1. K₂SnP₂O₆ in P3̄: ML-r²SCAN with spin–orbit coupling valence-band spin-splitting coefficient α 0.0000 eV Å
2. C10H15N9Mg in P-1: ML-r²SCAN with spin–orbit coupling valence-band spin-splitting coefficient α 0.0000 eV Å
3. CdSr₂Br₆ in C2/m: ML-r²SCAN with spin–orbit coupling valence-band spin-splitting coefficient α 0.0000 eV Å
4. BaAlH₅ in Pnma: ML-r²SCAN with spin–orbit coupling valence-band spin-splitting coefficient α 0.0000 eV Å
5. Sr₂Lu₂O₅ in P4/mmm: ML-r²SCAN with spin–orbit coupling valence-band spin-splitting coefficient α 0.0000 eV Å
6. CdP₄O₁₁ in P1̄: ML-r²SCAN with spin–orbit coupling valence-band spin-splitting coefficient α 0.0000 eV Å
7. La₆Cu(ON₂)₂N₃ in P2₁/c: ML-r²SCAN with spin–orbit coupling valence-band spin-splitting coefficient α 0.0000 eV Å
8. LiHgGaSe₃ in Cm: ML-r²SCAN with spin–orbit coupling valence-band spin-splitting coefficient α 0.1889 eV Å
9. SrCrO₄Br in C2/m: ML-r²SCAN with spin–orbit coupling valence-band spin-splitting coefficient α 0.0000 eV Å
10. C₃H₂GeTe₇ in P2₁/c: ML-r²SCAN with spin–orbit coupling valence-band spin-splitting coefficient α 0.0000 eV Å
11. BaLa2ZrO6 in P21/c: ML-r²SCAN with spin–orbit coupling valence-band spin-splitting coefficient α 0.0000 eV Å
12. CsTl4InH2F12 in I4/m: ML-r²SCAN with spin–orbit coupling valence-band spin-splitting coefficient α 0.0000 eV Å